crystal  theory  remark  formation energy per atom [eV atom⁻¹]
amorphous Ge15Sb8Te77  ML-r2SCAN+D3  a learned potential made the glass  0.07
amorphous Si37La37Ta26 oxynitride with 34% N  ML-DFT-r2SCAN  a learned potential made the glass  -2.57
amorphous (SiO₂)₀.₆₀₆(La₂O₃)₀.₂₁₂(MgO)₀.₁₈₂  ML-DFT-r2SCAN  a learned potential made the glass  -3.25
amorphous Ge26Si14Sb12Se48  ML-r2SCAN+D3  a learned potential made the glass  -0.15
amorphous Ga₆As₅₈S₃₆  ML-r2SCAN+D3  a learned potential made the glass  -0.06
amorphous Ge₂₉Si₃Te₁₁Se₅₇  ML-r2SCAN+D3  a learned potential made the glass  -0.16
amorphous Si₀.₆₅Al₀.₃₅O₁.₄₄₃N₀.₂₅₅  ML-DFT-r2SCAN  a learned potential made the glass  -2.64
amorphous Ga₇Si₂₄Se₆₉  ML-r2SCAN+D3  a learned potential made the glass  -0.37
amorphous (SiO₂)₀.₇₈(Y₂O₃)₀.₁₁₆(Ta₂O₅)₀.₀₅₅(Al₂O₃)₀.₀₄₉  ML-DFT-r2SCAN  a learned potential made the glass  -3.09
amorphous Ge₂₃As₃₆Te₆Se₃₅  ML-r2SCAN+D3  a learned potential made the glass  -0.02
amorphous As32Ge7Si4Se52Te5  ML-r2SCAN+D3  a learned potential made the glass  -0.08
amorphous (SiO₂)₀.₈₁₅(La₂O₃)₀.₀₈₇(TiO₂)₀.₀₉₈  ML-DFT-r2SCAN  a learned potential made the glass  -3.06
amorphous Ga4Ge7Te76S13  ML-r2SCAN+D3  a learned potential made the glass  0.01
amorphous As68La28Y4 oxynitride with 17% N  ML-DFT-r2SCAN  a learned potential made the glass  -2.20
amorphous Si₀.₇₈Y₀.₁₄La₀.₀₈O₁.₀₂₅N₀.₅₇₇  ML-DFT-r2SCAN  a learned potential made the glass  -2.36
amorphous (SiO₂)₀.₇₃(SrO)₀.₂₇  ML-DFT-r2SCAN  a learned potential made the glass  -3.03
amorphous (Al₂O₃)₀.₃₃₁(SiO₂)₀.₅₂₉(Sc₂O₃)₀.₁₄  ML-DFT-r2SCAN  a learned potential made the glass  -3.14
amorphous Ga₆Ge₈Se₈₆  ML-r2SCAN+D3  a learned potential made the glass  -0.07
amorphous As59Al33Y8 oxide  ML-DFT-r2SCAN  a learned potential made the glass  -2.45
amorphous La₀.₄₇Si₀.₄₇Ta₀.₀₆O₀.₈₉₇N₀.₅₉₈  ML-DFT-r2SCAN  a learned potential made the glass  -2.53
amorphous Si69Sc21Al6Y4 oxide  ML-DFT-r2SCAN  a learned potential made the glass  -3.10
amorphous Ge14Ti17Te54S15  ML-r2SCAN+D3  a learned potential made the glass  -0.26
amorphous Si₀.₉₄Ta₀.₀₆O₁.₃₅₃N₀.₄₅₁  ML-DFT-r2SCAN  a learned potential made the glass  -2.35
amorphous (GeO₂)₀.₆₉₃(Al₂O₃)₀.₁₇₆(Y₂O₃)₀.₁₃₁  ML-DFT-r2SCAN  a learned potential made the glass  -2.67
amorphous Ta45Sb30Sr13Ti12 oxide  ML-DFT-r2SCAN  a learned potential made the glass  -2.69
amorphous Sb92Ti8 oxide  ML-DFT-r2SCAN  a learned potential made the glass  -1.84
amorphous Sb47Si24Se29  ML-r2SCAN+D3  a learned potential made the glass  -0.04
amorphous Ge₃₁As₃₉Te₁₀Se₂₀  ML-r2SCAN+D3  a learned potential made the glass  0.03
amorphous Si₀.₈₆Al₀.₁₁La₀.₀₃O₁.₀₆₈N₀.₅₇₅  ML-DFT-r2SCAN  a learned potential made the glass  -2.21
amorphous Si₀.₆₃Sr₀.₂₂Ta₀.₁₅O₁.₀₂₆N₀.₅₅₃  ML-DFT-r2SCAN  a learned potential made the glass  -2.31
amorphous Ga₁₂Si₄₃Te₁₂Se₃₃  ML-r2SCAN+D3  a learned potential made the glass  -0.22
amorphous Mg50Ta34Si16 oxide  ML-DFT-r2SCAN  a learned potential made the glass  -2.96